# A fitted model's guesses for real and hypothetical materials (not calculations)

Within an ML model of a dielectric-dependent hybrid + SOC, β-Al0.25In0.25Ga1.5O3/β-In0.25Ga1.75O3 on β-Al0.5Ga1.5O3(010) (remark: this method failed a lab check) is found to have a valence band lineup (β-Al0.25In0.25Ga1.5O3 measured from β-In0.25Ga1.75O3) of 0.05 eV. Within ML-r2SCAN, the (1 0 -1) surface plane of AlAsSe (Pm) is found to have an ionization energy of 5.42 eV. Within ML-r2SCAN, amorphous Ta39As38Y23 oxynitride with 40% N (remark: a learned potential made the glass) is found to have an estimated band gap Eg including band-tail states of 2.57 eV. a-Ge0.82Y0.18O1.91 was studied in ML-r2SCAN (remark: a learned potential made the glass), where its formation energy equals -2.34 eV/atom. a-Si0.51Al0.29B0.2O1.755 was studied in ML-r²SCAN with HSE06's shift (remark: a learned potential made the glass; this method failed a lab check), where its estimated optical gap E_opt from Tauc extrapolation equals 6.92 eV. a-Mg0.43S0.57 was studied in ML-r2SCAN (remark: a learned potential made the glass), where its static dielectric constant ε0 equals 10.2. ZrO2 with a Ca3Ti overlayer was studied in ML-r2SCAN (remark: a learned potential made the glass; this method failed a lab check), where its WF_eff equals 3.55 eV. CsCl-type PrHg(100) on a perovskite LaLuO3(100) substrate was studied in ML-r²SCAN+rVV10 with HSE06 band edges (remark: this method failed a lab check; 4f levels left out), where its n-type Schottky barrier height equals 1.89 eV. ZnCaOSe (P6_3mc) was studied in ML-r²SCAN and r²SCAN+rVV10, where its clamped-ion dielectric permittivity ε(∞) equals 4.94. Pa-3 PdSb2(100) on I-42d MgSiAs2(001) was studied in ML-r²SCAN+rVV10 (remark: this method failed a lab check), where its ideal work of separation (W_sep) equals 1.18 J/m². A N_O center in lead titanium oxide Pb5Ti5O14 (P1) was studied in ML-HSE06 (remark: further charges may be stable), where its (0/+1) thermodynamic transition level above the valence band edge equals 0.01 eV. Within an ML model of a dielectric-dependent hybrid + SOC, the β-Al1.5In0.5O3–β-Al0.75Ga1.25O3 heterointerface (substrate: β-AlIn0.25Ga0.75O3(−201)) (remark: this method failed a lab check) is found to have a valence band lineup (β-Al1.5In0.5O3 measured from β-Al0.75Ga1.25O3) of 0.08 eV. The (2 1 1) surface plane of Mg-Co-Bi compound MgCoBi (P4_2/mmc) was studied in ML-PBEsol, where its surface energy per unit area equals 0.83 J/m². monolayer SnS2 on Cu(100) was studied in ML-r²SCAN+rVV10 with HSE06 band edges (remark: this method failed a lab check), where its n-type Schottky barrier height equals 0.47 eV. The (0 0 1) surface plane of Ca-Mg-Ru compound Ca2Mg2Ru (I4/mmm) was studied in ML-r2SCAN, where its surface energy per unit area equals 0.51 J/m². Within ML-r²SCAN+rVV10 with HSE06 band edges, orthorhombic K2Se3(110) on monoclinic ScAl3N4(010) [wurtzite (11-20)] is found to have a valence band lineup (K2Se3 measured from ScAl3N4) of 1.01 eV.